Machine-learning estimates, not calculations

| formula | symmetry | case | theory | remark | result |
|---|---|---|---|---|---|
| monoclinic HfO2 | P21/c | N_O substitutional defect adjacent to the N_O substitutional defect | estimated HSE06 | - | E_B (neutral) 1.63 eV |
| 4H-SiC | - | Bi on C's site next to Mo on Si's site | ML-HSE06 | - | binding energy (positive if they attract) (Bi_C(-1) + Mo_Si(-1) → Bi_C–Mo_Si(-2)) 0.76 eV |
| rutile GeO2 | - | Al on Ge's site next to Mn on Ge's site | ML-predicted HSE06 | - | complex binding energy, Al_Ge(-1) + Mn_Ge(+2) → Al_Ge–Mn_Ge(+1) 0.95 eV |
| monoclinic ZrO2 | P21/c | first-neighbour pair formed by C occupying one O site and the In-on-Zr substitution | ML-predicted HSE06 | shallow levels aren't counted | ε(0/-3) referenced to the valence band edge 3.24 eV |